Surrogate-model predictions

compound; case; functional; migration barrier [eV]
zinc-blende GaP; N interstitial migration, singly positive; estimated r2SCAN; 1.48
zinc-blende InP; S interstitial migration, doubly positive; estimated HSE06; 1.38
tetragonal SnO; Mn interstitial migration, doubly positive; ML-predicted HSE06; 0.67
zinc-blende BAs; vacancy-assisted diffusion of substitutional Y on B sites, singly negative; ML-r2SCAN; 3.73